Compound, Symmetry, Method, Remark, Result
amorphous Ta58Mo42 oxide, -, ML-r2SCAN+rVV10, a learned potential made the glass, density 6.17 g/cm³
orthorhombic HfY2C2(103) surface, Immm, ML-r2SCAN, -, adsorption energy of O by r2SCAN -3.51 eV
amorphous Si77Mg23 oxide, -, an ML model of a learned potential, -, density 2.32 g/cm³
HfSc5Al6TlPb7, P-1, ML-r2SCAN, -, bulk modulus 65 GPa